MgNi5As4 (I41md, tetragonal) by ML-r²SCAN+rVV10 -> cohesive energy 4.13 eV/atom
CrCoSi2 (P4/mmm, tetragonal) by ML-r²SCAN -> cohesive energy 4.66 eV/atom
TiNi3 (P4/m, tetragonal) by ML-r²SCAN -> cohesive energy 5.08 eV/atom
TaNiRhPt (I-4m2, tetragonal) by ML-r²SCAN -> cohesive energy 6.56 eV/atom
NiAuAs4 (P21/c, monoclinic) by ML-r²SCAN+rVV10 -> cohesive energy 3.64 eV/atom
NaBiTe2 (R-3m, rhombohedral) by ML-r²SCAN+rVV10 -> cohesive energy 2.82 eV/atom
Ca2InAsAtPb2Br6 (P-1, triclinic) by ML-r²SCAN+rVV10 -> cohesive energy 3.35 eV/atom
TiPuO4 (Pbcn, orthorhombic) by ML-r²SCAN -> cohesive energy 6.68 eV/atom